# Estimates from a network trained on simulations for materials that may not exist (not calculations)

We ran ML-DFT-r2SCAN on AuInCr (space group P42/mmc) and found that its electrical resistivity times electron mean free path (ρ·λ) for transport along the best axis is 16 ×10⁻¹⁶ Ω m².

We ran ML-DFT-r2SCAN on TiTaVC₂ (space group R-3m, rhombohedral) and found that its electrical resistivity times electron mean free path (ρ·λ) for transport along the best axis is 20 ×10⁻¹⁶ Ω m².

We ran ML-DFT-r2SCAN on LiPd (space group Pnma, orthorhombic) and found that its electrical resistivity times electron mean free path (ρ·λ) for transport along the best axis is 11 ×10⁻¹⁶ Ω m².

When Zr₃NiPt₂ZnAg₂ (space group Amm2, orthorhombic) is calculated with ML-DFT-r2SCAN, the electrical resistivity times electron mean free path (ρ·λ) for transport along the best axis is 10 ×10⁻¹⁶ Ω m².

We ran ML-DFT-r2SCAN on Na₂Zn₁₁Al₆ (space group R-3m, rhombohedral) and found that its electrical resistivity times electron mean free path (ρ·λ) for transport along the best axis is 18 ×10⁻¹⁶ Ω m².

We ran ML-DFT-r2SCAN on CaMnCuSn₂ (space group Cmm2, orthorhombic) and found that its electrical resistivity times electron mean free path (ρ·λ) for transport along the best axis is 23 ×10⁻¹⁶ Ω m².

We ran ML-DFT-r2SCAN on MgCuGa (space group Pnma, orthorhombic) and found that its electrical resistivity times electron mean free path (ρ·λ) for transport along the best axis is 11 ×10⁻¹⁶ Ω m².

We ran ML-DFT-r2SCAN on La₈NiGa₂ (space group C2/m, monoclinic) and found that its electrical resistivity times electron mean free path (ρ·λ) for transport along the best axis is 24 ×10⁻¹⁶ Ω m².

We ran ML-DFT-r2SCAN on Ni₂La₃B₂Ga₃ (space group Cm, monoclinic) and found that its electrical resistivity times electron mean free path (ρ·λ) for transport along the best axis is 17 ×10⁻¹⁶ Ω m².

We ran ML-DFT-r2SCAN on LaPtGe₂ (space group Cmcm, orthorhombic) and found that its electrical resistivity times electron mean free path (ρ·λ) for transport along the best axis is 14 ×10⁻¹⁶ Ω m².

When Fe₄Be₇Ir (space group P-1, triclinic) is calculated with ML-DFT-r2SCAN, the electrical resistivity times electron mean free path (ρ·λ) for transport along the best axis is 13 ×10⁻¹⁶ Ω m².

When La₂FeS (space group R-3m, rhombohedral) is calculated with ML-r2SCAN+rVV10, the electrical resistivity times electron mean free path (ρ·λ) for transport along the best axis is 28 ×10⁻¹⁶ Ω m².

When ZrSn₄Al₈ (space group I4/mmm, tetragonal) is calculated with ML-DFT-r2SCAN, the electrical resistivity times electron mean free path (ρ·λ) for transport along the best axis is 12 ×10⁻¹⁶ Ω m².

We ran ML-DFT-r2SCAN on Nb₃Mn₂Rh (space group C2, monoclinic) and found that its electrical resistivity times electron mean free path (ρ·λ) for transport along the best axis is 18 ×10⁻¹⁶ Ω m².

We ran ML-DFT-r2SCAN on NbPdSi (space group Pnma, orthorhombic) and found that its electrical resistivity times electron mean free path (ρ·λ) for transport along the best axis is 16 ×10⁻¹⁶ Ω m².

We ran ML-DFT-r2SCAN on MgAu2CuB (space group P4/mmm) and found that its electrical resistivity times electron mean free path (ρ·λ) for transport along the best axis is 15 ×10⁻¹⁶ Ω m².